| Formula | Symmetry | Case | Method | Ionization energy [eV] |
|---|---|---|---|---|
| Sr2GaPS5 | Pnma, No. 62 | (011) facet | ML-r²SCAN+rVV10 | 5.16 |
| Mg2Mo3O8 | R3m, No. 160 | (01-12) facet | ML-r2SCAN | 5.09 |
| RbSrI3 | Pnma, No. 62 | (111) facet | ML-r2SCAN | 6.04 |
| LaHfNbO5 | Pca2_1, No. 29 | (100) facet | ML-r2SCAN | 3.19 |